Estimated by a model fitted to DFT

## Im-3m W(110) on F-43m BeTe(100)
surrogate r²SCAN+rVV10 results
remark: this method failed a lab check: work of separation
work of separation: 2.16 J/m²

## CuAu(101) on NbN(001) (rock salt structure)
surrogate r²SCAN+rVV10 results
remark: this method has passed no lab check, and failed one on pairs that react
work of separation: 1.83 J/m²

## orthorhombic perovskite NaMgF3(001)/tetragonal MgH2(100) interface
surrogate r²SCAN+rVV10 results
work of separation: 1.26 J/m²

## body-centered tetragonal In(101)/orthorhombic P(010) interface
surrogate r²SCAN+rVV10 results
remark: this method failed a lab check: work of separation
work of separation: 0.54 J/m²

## tetragonal ScVO4(110)/rhombohedral CuInO2(01-12) interface
surrogate r²SCAN+rVV10 results
work of separation: 0.86 J/m²

## cubic LaSe(100)/L12 VIr3(100) interface
surrogate r²SCAN+rVV10 results
work of separation: 2.71 J/m²

## cubic SrF2(110)/cubic SrZrO3(110) interface
surrogate r²SCAN+rVV10 results
work of separation: 0.99 J/m²

## hexagonal LaZn5(10-10)/trigonal MgAl2C2(10-11) interface
surrogate r²SCAN+rVV10 results
remark: this method failed a lab check: work of separation
work of separation: 1.81 J/m²